Estimated by a model fitted to DFT

ML-estimated r2SCAN+rVV10 run on rhombohedral Pd20Te7 (01-12) covered by orthorhombic ZrPtGe (100) finished: work of separation = 3.77 J/m^2
ML-estimated r2SCAN+rVV10 run on orthorhombic Sr2Ge (100) covered by cubic Lu2Ti2O7 (100) finished: work of separation = 1.06 J/m^2
ML-estimated r2SCAN+rVV10 run on orthorhombic YGe (001) covered by hexagonal YB2 (11-20) finished: work of separation = 2.18 J/m^2
ML-estimated r2SCAN+rVV10 run on tetragonal TaP (001) covered by hexagonal Ru (0001) finished: work of separation = 5.69 J/m^2
ML-estimated r2SCAN+rVV10 run on rhombohedral KPrS2 (0001) covered by trigonal MgCl2 (0001) finished: work of separation = 0.18 J/m^2
ML-estimated r2SCAN+rVV10 run on monoclinic Ta2Te3 (20-1) covered by tetragonal MoO2 (100) finished: work of separation = 0.33 J/m^2
ML-estimated r2SCAN+rVV10 run on cubic CrN (100) covered by cubic Co2MnSn (100) (remark: this method failed a lab check: work of separation) finished: work of separation = 3.53 J/m^2
ML-estimated r2SCAN+rVV10 run on tetragonal Sn (101) covered by tetragonal Ti2N (110) finished: work of separation = 3.56 J/m^2